Estimates, from a fitted model

Columns: ML-estimated work function [eV]; ML-estimated heat conductivity [W/(cm K)]; ML-estimated atomic volume [Å³ per atom]; ML-estimated hardness H [GPa]
PbBi0.7Sb1.3Te4: 5.10, 0.009, 32.5, 0.57
NdNaLi2S3: 3.93, 0.017, 20.2, 2.30
rhombohedral As2Te2S (R-3m): 5.08, 0.011, 25.8, 1.32
OH6NSrI3: 4.58, 0.0070, 18.80, 0.80
cubic Ag0.85Pd0.15 (Fm-3m): 4.49, 3.1, 16.63, 1.66
tetragonal OPt2 (I4/mmm): 5.55, 0.36, 13.84, 4.07
HfGe0.2425C0.7275: 3.77, 0.28, 14.06, 5.7
Be3NiMo: 4.70, 0.24, 9.84, 11.8
RbFe2Se2: 1.73, 0.013, 22.9, 1.92
MoS3 (molybdenum trisulfide): 5.32, 0.079, 19.76, 2.60
K2PbCr2O8: 5.04, 0.014, 15.38, 2.12
Sr0.43Sm0.57B6: 2.81, 0.36, 9.77, 30.7
Ta0.7N0.3: 3.75, 0.24, 13.47, 14.7
Zr0.7614Hf0.0486Se2: 5.25, 0.026, 24.4, 2.00
BaS0.62Se0.38: 3.45, 0.035, 33.7, 1.89
Cs2SI6: 4.84, 0.0052, 42.0, 0.77
CuAl0.4Ga0.6S2: 5.53, 0.032, 18.63, 4.35
V0.65Ga0.35Te2: 4.80, 0.021, 26.5, 1.62
La0.58Sr0.42B6: 2.60, 0.46, 10.13, 29.2
Ga4Se3: 4.58, 0.016, 23.0, 2.26
SnH6SI3N: 4.72, 0.0075, 20.6, 0.85
TbTeBr: 4.70, 0.014, 33.8, 1.55
Hf5B6: 3.73, 0.49, 12.12, 22.3
KSe3: 4.18, 0.010, 29.5, 0.82